Estimates for ideal, clean interfaces

{"formula": "iron platinum (001) (P4/mmm) on Pt₆Si₅(001) (P2₁/m)", "xc": "surrogate r²SCAN+rVV10", "work of separation [J/m²]": 4.6}
{"formula": "NbRu(101) (P4/mmm) on hafnium oxide (100) (P4₂/nmc)", "xc": "surrogate r²SCAN+rVV10", "remark": "this method failed a lab check: work of separation", "work of separation [J/m²]": 2.3}
{"formula": "HoRh(100) (Pm-3m) on YCo₅(10-10) (P6/mmm)", "xc": "surrogate r²SCAN+rVV10", "work of separation [J/m²]": 4.2}
{"formula": "dimolybdenum boride (211) (I4/mcm) on YGe(010) (Cmcm)", "xc": "surrogate r²SCAN+rVV10", "work of separation [J/m²]": 3.4}
{"formula": "lanthanum borate (101) (Pnma) on GeAsSe(001) (Pnna)", "xc": "surrogate r²SCAN+rVV10", "work of separation [J/m²]": 0.4}
{"formula": "niobium diarsenide (10-1) (C2/m) on La₂BiO₂(103) (I4/mmm)", "xc": "surrogate r²SCAN+rVV10", "work of separation [J/m²]": 1}
{"formula": "Pt₃Sn(111)/Y-ended yttrium diboride (11−21)", "xc": "surrogate r²SCAN+rVV10", "remark": "this method has passed no lab check, and failed one on pairs that react", "work of separation [J/m²]": 3.1}
{"formula": "Im-3m W(110) on P4/mmm K2PdCl4(100)", "xc": "surrogate r²SCAN+rVV10", "remark": "this method failed a lab check: work of separation", "work of separation [J/m²]": 0.2}
{"formula": "tungsten carbide (11-20) (P-6m2) on magnesium bismuthate (101) (P4₂/mnm)", "xc": "surrogate r²SCAN+rVV10", "remark": "this method failed a lab check: work of separation", "work of separation [J/m²]": 5.7}
{"formula": "I4/mmm HfH2(101) on I4/m Nb21S8(100)", "xc": "surrogate r²SCAN+rVV10", "work of separation [J/m²]": 2.6}
{"formula": "zinc silicon arsenide (110) (I-42d) on thallium indium diselenide (110) (I4/mcm)", "xc": "surrogate r²SCAN+rVV10", "work of separation [J/m²]": 1.1}
{"formula": "diplatinum silicide (100) (I4/mmm) on zinc orthostannate (001) (Imma) [spinel (100)]", "xc": "surrogate r²SCAN+rVV10", "remark": "this method failed a lab check: work of separation", "work of separation [J/m²]": 1.7}
{"formula": "ZrNi₃(0001) (P6₃/mmc) on thulium(0001) (P6₃/mmc)", "xc": "surrogate r²SCAN+rVV10", "work of separation [J/m²]": 3.7}
{"formula": "potassium magnesium fluoride (110) (Pm-3m) on barium peroxide (001) (I4/mmm)", "xc": "surrogate r²SCAN+rVV10", "work of separation [J/m²]": 0.5}
{"formula": "germanium disulfide (001) (P2₁/c) on Ag₂ZnSiS₄(010) (Pc)", "xc": "surrogate r²SCAN+rVV10", "work of separation [J/m²]": 0.2}
{"formula": "CaAg(001) (Cmcm) on germanium(110) (Fd-3m)", "xc": "surrogate r²SCAN+rVV10", "remark": "this method failed a lab check: work of separation", "work of separation [J/m²]": 2}
{"formula": "titanium trisulfide (10-1) (P2₁/m) on Ba₂ZnAs₂(010) (Ibam)", "xc": "surrogate r²SCAN+rVV10", "work of separation [J/m²]": 0.7}
{"formula": "AlGaAs₂(112) (P-4m2) [zincblende (110)] on Ca₃PN(110) (Pm-3m)", "xc": "surrogate r²SCAN+rVV10", "work of separation [J/m²]": 1}
{"formula": "CoSn(0001) (P6/mmm) on iron monostannide (0001) (P6/mmm)", "xc": "surrogate r²SCAN+rVV10", "work of separation [J/m²]": 4.1}
{"formula": "platinum(110) (Fm-3m) on dinickel boride (101) (I4/mcm)", "xc": "surrogate r²SCAN+rVV10", "work of separation [J/m²]": 4.7}
{"formula": "red lead (100) (Pbam) on strontium cyanamide (01-12) (R-3m)", "xc": "surrogate r²SCAN+rVV10", "work of separation [J/m²]": 0.7}
{"formula": "Fm-3m Rh(110) on Cmc21 K2Se3(100)", "xc": "surrogate r²SCAN+rVV10", "remark": "this method failed a lab check: work of separation", "work of separation [J/m²]": 2.6}
{"formula": "V₃Ge(110) (Pm-3n) on iron platinum (101) (P4/mmm)", "xc": "surrogate r²SCAN+rVV10", "work of separation [J/m²]": 4.4}
{"formula": "Fm-3m Ni(100) on Fm-3m Ag(100)", "xc": "surrogate r²SCAN+rVV10", "work of separation [J/m²]": 3}